| Compound | Method | Remark | n-type Schottky barrier height [eV] |
|---|---|---|---|
| Sb(0001) contact to single-layer ZrS2 | ML-r2SCAN+rVV10 with HSE06 band edges | this method failed a lab check | 0.3 |